According to ML-r²SCAN on a learned potential's paths, Au migration by the vacancy mechanism in CaLiAu (space group Pnma) (path: the easiest) has a barrier height for migration of 1.53 eV.

According to ML-r2SCAN meta-GGA, a solid solution of zinc in nickel at a temperature of 600 K has a Gibbs energy of GB segregation of -0.17 eV.

At the ML-r2SCAN meta-GGA level, the Al2O3–largely disordered SrTa interface (remark: a learned potential made the glass) shows an ideal work of separation with unrelaxed surfaces of 3.24 J m⁻².

At the ML model of a dielectric-dependent hybrid + spin-orbit coupling level, the PbHfO3/Ba0.5Pb0.5SnO3 heterojunction on a (001) PrScO3 substrate (remark: this method failed a lab check) shows a conduction band discontinuity ΔEc (positive if higher in Ba0.5Pb0.5SnO3) of -1.05 eV.

According to ML-r2SCAN meta-GGA, Cu3Ca2Sr (space group Pm-3m, no. 221) has a bulk elastic modulus of 37.2 GPa.

According to ML-r2SCAN meta-GGA, amorphous Al0.59Y0.21Si0.2O1.6 (remark: a learned potential made the glass) has a formation energy of -3.24 eV/atom.

At the ML-r²SCAN+rVV10 level, the single-layer WSSe (Se side down)/RhTe2 interface shows a work of separation without relaxation of 0.31 J m⁻².

At the ML-r2SCAN meta-GGA level, amorphous La0.59Si0.41O1.705 (remark: a learned potential made the glass) shows a predicted E_gap (incl. tail states) of 4.44 eV.

At the ML-r²SCANh level, Lu2Al4O9 (space group P-3c1) (remark: without LO-TO splitting) shows an ω_max(Γ) of 798 cm^-1.

According to ML-r2SCAN meta-GGA, GaGeNbO6 (space group C2/c, no. 15) has an effective mass of a hole (m*h) of 2.67 mₑ.

According to ML-r²SCAN+rVV10 with HSE06 band edges, TiAl(101) on LaScO3(010) (orthorhombic perovskite structure) has an electron barrier height of 2.10 eV.

At the ML-BEEF-vdW, on RPBE's structures level, the (001) surface of HfY4N4 (space group I4/m) shows an adsorption energy ΔE_ads of OH calculated with the BEEF-vdW functional of -2.24 eV.

According to ML-r²SCAN+rVV10, tetragonal Nb3Si(100)/hexagonal CaIn2P2(0001) (remark: this method failed a lab check) has a work per unit area to separate the interface into two free surfaces of 2.71 J m⁻².

According to ML-r2SCAN meta-GGA, amorphous Fe56Hf18Zr26 (remark: a learned potential made the glass) has a mass density (ρ) of 8.87 g/cm3.

At the ML-r²SCAN+rVV10 with HSE06 band edges level, 3C-Ag(111) deposited on rhombohedral LaCuO2(01-12) (remark: this method failed a lab check) shows an electron barrier height of 1.63 eV.

According to ML-r²SCAN+rVV10, P42/mnm TiO2(110) on I-42d CdGeAs2(110), fit 2 (remark: this method failed a lab check) has a work per unit area to separate the interface into two free surfaces of 0.50 J m⁻².